compound; space group; case; method; formation energy [eV]
orthorhombic Li3IrSe4 (lithium iridium selenide); Pmn21, No. 31; neutral lithium vacancy, Li-rich growth conditions; ML-r2SCAN meta-GGA; 2.81